These calculated values have been blurred a little, so none is exact.

For a system consisting of Mo3Os on SiGe(110) (remark: this method failed its lab check), the approximate r2SCAN with HSE06 band edges n-SBH is 0.46 eV.
Going by approximate r2SCAN, the vacancy formation energy for W-vacancy-assisted migration of W-site Ru in W (Im-3m, No. 229, bcc) should be 3.77 eV.
For the interface of SrTiO3 with Ba0.5Sr0.5TiO3, (001) orientation, at the in-plane lattice constant of KTaO3, the approximate dielectric-dependent hybrid+SOC VBO (SrTiO3 relative to Ba0.5Sr0.5TiO3) is about -0.2 eV.
The Em (3D) obtained with approximate r2SCAN for Pt-vacancy-assisted migration of Pt-site Cr in Pt (Fm-3m, No. 225, fcc) (remark: In r2SCAN the guest polarises the host, so that the supercell has 14 Bohr magnetons at the lowest form, and 8 at the saddle) is about 1.32 eV.
With approximate HSE06, the association energy for neutral pair from neutral constituents (positive = bound) for In on Ga's site next to N on As's site in zinc-blende GaAs (F-43m) is 0.63 eV.
Estimated (2−/+) CTL above the VBM for a Zr substitutional on Sc neighboring a Sc vacancy (Zr_Sc–V_Sc) in C-type Sc2O3 (remark: the host may rearrange around Zr_Sc–v_Sc(+1)) (approximate r2SCAN): 0.65 eV.
With approximate HSE06, the ΔE_seg (GaAs bulk → interface) for Ge replacing Ga or In at the interface of In0.5Ga0.5P grown on GaAs(001) (sheet concentration of 1.56×10¹⁴ atoms/cm²) is about -0.1 eV.
Applied to cubic InSb (100) on a cubic PbS (100) substrate, approximate r2SCAN+rVV10 with HSE06 band edges gives the VBO (InSb relative to PbS) as 0.7 eV.
According to approximate r2SCAN+rVV10 with HSE06 band edges, the p-SBH for the tetragonal WB (112)/tetragonal Sr2TiO4 (001) interface (remark: this method failed a lab check: a barrier's change between two metals on one substrate) equals about 3.66 eV.
Note that the approximate r2SCAN grain-boundary segregation free energy ΔG_seg for Mo in Ir at 600 K is about -0.15 eV.
For an interstitial H atom at the Si0.5Ge0.5-on-Si(111) interface (sheet concentration of 1.95×10¹⁴ atoms/cm²) (remark: the alloy is an ordered stand-in), approximate HSE06 gives the ΔE_seg (Si0.5Ge0.5 bulk → interface) as about -0.01 eV.
Our approximate HSE06+SOC estimate of the CBO (Ge relative to Al0.875Ga0.125As0.5625P0.4375) for the interface of Al0.875Ga0.125As0.5625P0.4375 with Ge, (110) orientation, at the in-plane lattice constant of GaAs (remark: this method failed a lab check: barrier for electrons) is about 0.04 eV.
As for a La substitutional on Hf neighboring a Sr substitutional on Hf (La_Hf–Sr_Hf) in HfZrO4 (Pc, No. 7, ordered alloy phase), the metastable (3−/2−) CTL above the VBM with approximate r2SCAN comes out at about 1.2 eV.
With exchange and correlation described by approximate r2SCAN+rVV10 with HSE06 band edges, the CBO (PbS relative to GaGeTe) for cubic PbS (111) on a rhombohedral GaGeTe (0001) substrate is 0.39 eV.
For Al in place of Ge or Si at the interface of Si0.5Ge0.5 on Si(001) (1.69×10¹⁴ per cm²) (remark: the alloy is an ordered stand-in), approximate HSE06 gives the ΔE_seg (Si0.5Ge0.5 bulk → interface) as 0.05 eV.
